ML estimates for real and hypothetical materials (not first-principles results).

[ML-r²SCAN] SnNi6Ta (P4/mmm, No. 123): elastic constant C11 = 308 GPa